Machine-learning estimates for real and hypothetical materials (not calculations).

(Ta$_{2}$O$_{5}$)$_{0.316}$(HfO$_{2}$)$_{0.434}$(ZrO$_{2}$)$_{0.25}$ glass by ML-r2SCAN+rVV10 (remark: a learned potential made the glass) -> ⟨CN_cation⟩ 6.13
BaRhSnAs$_{2}$ (P4/nmm, #129) by ML-r2SCAN -> volume-normalised absorption cross-section of a small spherical particle in water over 700–1350 nm 6.51 μm²/μm³
Ti$_{3}$IrN (Pm$\bar{3}$m, #221), (110) facet by ML-r2SCAN -> directionally averaged tensile surface stress 1.46 N/m
amorphous Si76Ta17Al7 oxide by ML-r2SCAN with HSE06's shift (remark: a learned potential made the glass; this method failed a lab check) -> index of refraction (n) for 633 nm light 1.568